ML-r²SCAN with HSE06 band edges gives V on Th's site in Rb4ThMo4O16 [C2/c] (remark: further charges may be stable) a trap level Et − Ev (1+/0) of 2.5 eV. ML-r²SCAN+rVV10 gives monoclinic yttrium oxytungstate (121) an ionization potential (IP) of 6.7 eV. ML-HSE06 hybrid DFT gives MnIn2SbO8 [Cmmm] a predicted electronic band gap of 0.0 eV. ML-r2SCAN meta-GGA predicts that the (150) surface of SrCu4S3 [Cmcm] (from the bulk band edges) has an ionization potential (IP) of 4.0 eV. ML-HSE06 hybrid DFT predicts that a C-on-H antisite defect (C_H) in triclinic C10H8O4N6 [P-1, no. 2] (remark: further charges may be stable) has a trap level Et − Ev (0/1−) of 2.5 eV. ML-r2SCAN meta-GGA predicts that Mg3Zn5Ag6Pt3 [P6/mmm] has a heat of formation of -0.3 eV/atom. ML-r2SCAN meta-GGA gives orthorhombic La2Cu2Sn (131) [Cmmm, no. 65] a work function φ of 3.1 eV. ML-r²SCAN+rVV10 predicts that orthorhombic K2AuBi [Cmcm, no. 63] has a mh* of 1.6 m0.